Every entry in this file is a machine-learned estimate of what the listed functional would return, not a calculated or measured result. Some random noise has been added.

The association energy (neutral defects, isolated defects minus complex) obtained with estimated HSE06 hybrid DFT for interstitial Na next to interstitial Na in zinc-blende SiGe (F-43m, an ordered alloy) is 0.8 eV.
Evaluating the total binding energy for a monovacancy with one Mg and one Be substituted in its first shell in α-Ge (remark: all defects neutral) with estimated HSE06 hybrid DFT gives 2.6 eV.
The predicted segregation energy (minimum dopant energy over interface sites minus its energy within the semiconductor) for tellurium substituting for Si located at the Si (001)/Ta₀.₇La₀.₃O₂.₂ boundary (remark: an idealized interface; a learned potential made the glass), using estimated r2SCAN meta-GGA, is about -2.1 eV.
If you need the binding energy (neutral defects, positive means attraction) for B_i–Nb_i in Si2N2O (Cmc21), estimated HSE06 hybrid DFT gives about 3.4 eV.
As for an extra zirconium atom between lattice sites trapped by the dopant-decorated vacancy C2V in diamond cubic elemental silicon, the trapping energy (energy released when the neutral cluster binds one more neutral interstitial) with estimated HSE06 hybrid DFT comes out at about 5.1 eV.
In estimated r2SCAN meta-GGA, the solute segregation energy (energy with the dopant at its preferred interface site less that with it in the semiconductor) associated with one oxygen atom in an interstitial position in the interfacial region of PdGe/Ge (111) (remark: an idealized interface) is about -0.7 eV.
Property: defect-defect binding energy; system: the nearest-neighbour pair of chromium occupying one Mo site and an empty S lattice site in monolayer MoS₂ (remark: all defects neutral); estimated HSE06 hybrid DFT value: 1.86 eV.
In estimated HSE06 hybrid DFT, the incremental interstitial binding energy associated with an interstitial fluorine atom added to a monovacancy with two Al substituted in its first shell in diamond-cubic Ge (Fd-3m) (remark: all defects neutral) is 3.41 eV.
Within the estimated r2SCAN meta-GGA approximation, the segregation energy (dopant energy at the best interface site minus that inside the semiconductor) for an interface between YGe and Si (111) containing an extra niobium atom between lattice sites (remark: an idealized interface) takes the value -1.45 eV.
Entry for lithium on the Mo sublattice and one hydrogen atom adsorbed on the sheet in adjacent positions in the monolayer MoS₂ lattice: estimated HSE06 hybrid DFT neutral-pair binding energy (positive when the pair is more stable than its separate neutral parts) = 1.98 eV.
Based on estimated HSE06 hybrid DFT, the binding energy (positive if they attract) (between neutral defects) for a Mn_i-O_i pair in gallium(III) antimonide (GaSb) is estimated at 1.46 eV.
The estimated HSE06 hybrid DFT number for the binding energy (positive if they attract) (between neutral defects) of a complex of an Ag-on-Ti substitution and a Zr-on-Ti substitution in rutile TiO₂ (P4₂/mnm, no. 136) is about -0.3 eV.
We report the estimated r2SCAN+rVV10 relaxed work of separation (impurity left on the energetically preferred surface) for a layer of Ti (0001) on a substrate of fluorite-structured CaF₂ (111) with 1.3e15 nitrogen atoms per square centimetre sandwiched between them (remark: this method failed a lab check: a work of adhesion's change between two substrates) as 0.37 J m⁻².
The short answer is that the estimated HSE06 hybrid DFT E_bind (positive means attraction) for neutral pair from neutral constituents for C_{Ca}–Tiᵢ in CaF₂ (Fm3̄m) is about 4.5 eV.
Turning to an Al interstitial defect neighboring a vanadium interstitial defect in c-BN, the estimated HSE06 hybrid DFT pairing energy for neutral defects (energy cost of separating the pair) amounts to 3.0 eV.
For reference, the estimated HSE06 hybrid DFT binding energy (positive if they attract) (between neutral defects) for an As_Ge-Cl_i pair in diamond-cubic Ge is 0.6 eV.
